Surrogate-model predictions

rhombohedral LaAlO3, C replacing a La atom paired with an extra, interstitial Be atom
functional: surrogate HSE06
remark: shallow levels aren't counted
location of ε(-4/-5) above the valence band edge: 5.2 eV

HfZrO4 in Pc, nearest-neighbor pair of a lutetium atom occupying a zirconium site and carbon replacing an oxygen atom, an ordered alloy
functional: estimated HSE06
reaction energy gain for C_O(+4) + Lu_Zr(-1) → C_O–Lu_Zr(+3): 0.78 eV

alpha-quartz SiO2 in P3221, Lu_Si-N_O pair
functional: ML-estimated HSE06
binding energy of the complex formed via Lu_Si(0) + N_O(0) → Lu_Si–N_O(0): 1.59 eV

Si in Fd-3m, Si-site Ru with an adjacent Si vacancy in the +1 charge state, diamond-cubic
functional: estimated HSE06
long-range migration barrier: 1.65 eV

LiTaO3 in R3c, interstitial In diffusion, rhombohedral, charge +1
functional: ML-predicted r2SCAN
kinetic barrier to long-range diffusion: 1.21 eV

2H-AlN, nearest-neighbour pair of a single Li interstitial and the Be_Al substitutional defect
functional: estimated HSE06
pair binding energy for a Fermi level at the conduction band's bottom: 1.03 eV

C in Fd-3m, N on C's site next to interstitial Ni
functional: surrogate HSE06
binding energy (positive if they attract) (N_C(0) + Ni_i(0) → N_C–Ni_i(0)): 2.05 eV

wurtzite GaN, nearest-neighbour pair of one Ca atom in place of a host Ga atom and one Sc atom in place of a host Ga atom
functional: ML-predicted HSE06
stabilization energy of the pair in Ca_Ga(-1) + Sc_Ga(0) → Ca_Ga–Sc_Ga(-1): 0 eV

4H-SiC in P63mc, Mg on C's site next to interstitial vanadium (V, which isn't a vacancy)
functional: surrogate HSE06
association energy (energy cost of separating the pair) for Mg_C[−2] + vanadium_i[+1] ⇌ (Mg_C–vanadium_i)[−1]: 2.15 eV

monoclinic HfO2 in P21/c, interstitial F next to interstitial Li
functional: ML-HSE06
equilibrium binding energy at mid-gap: 0.67 eV

monoclinic ZrO2, Ca on the Zr site paired with Hf on the Zr site
functional: surrogate HSE06
remark: shallow levels aren't counted
transition level for 0/-2 relative to the VBM: 1.26 eV

crystalline InGaZnO4, with Ga and Zn ordered in rows, Al on In's site next to Na on In's site
functional: estimated HSE06
binding energy (positive if they attract) (Al_In(0) + Na_In(-1) → Al_In–Na_In(-1)): 0.35 eV